A fitted model's guesses for known or invented materials

We ran ML-PBEsol+SOC on Sr4InGa3 in Pmm2 and found that its intrinsic resistivity at 300 K is 77 micro-ohm cm. We ran ML-r²SCAN+rVV10 with HSE06 band edges on monoclinic Lu2SiO5(10-1) with a high-temperature BaSiO3(001) overlayer and found that its valence band offset of the film with respect to the substrate is -0.14 eV. When Ti4CaBa3O12 in I4mm is calculated with ML-hybrid DFT (HSE06), the estimated electronic band gap is 3.41 eV. We ran an ML model of a learned potential on amorphous La33.2Si7.3O50N9.5 and found that its mass per unit volume is 5.65 g/cm^3. We ran ML-hybrid DFT (HSE06) on a Mg dopant on a Cu site in chalcopyrite-type CuPN2 (remark: further charges may be stable) and found that its (0/+1) thermodynamic transition level above the valence band edge is 3.32 eV. We ran ML-RPBE on the (210) face of RhTiAs in Pnma and found that its RPBE-calculated hydrogen adsorption energy ΔE_H* is -0.53 eV. When a K dopant on a Ba site in NiBaO2 in Cmcm (optimal growth conditions for forming the defect) is calculated with ML-r²SCAN with HSE06 band edges (remark: further charges may be stable), the energy of defect formation with the Fermi level at the gap centre is -0.61 eV. We ran ML-r²SCAN+rVV10 with HSE06 band edges on the hexagonal YSi2(10-11)/palmierite-type Ba3P2O8(01-15) interface (remark: this method failed a lab check) and found that its ΦBn is 2.63 eV. We ran ML-r²SCAN+rVV10 with HSE06 band edges on K2NiF4-type Ba2ZrS4(001) with a rhombohedral RbSmS2(0001) overlayer (remark: 4f levels left out) and found that its valence band offset of the film with respect to the substrate is 1.45 eV. We ran ML-DFT (r2SCAN) on the (001) face of Mo4TbSrNa3O16 in P-1 (remark: 4f levels left out) and found that its ionization potential is 7.17 eV. When Al13Te15S3 in P-3 is calculated with ML-evGW0, the estimated electronic band gap is 2.00 eV. We ran ML-DFT (r2SCAN) on YTe in P6_3/mmc and found that its αV/3 at 300 K is 12.3 ppm/K.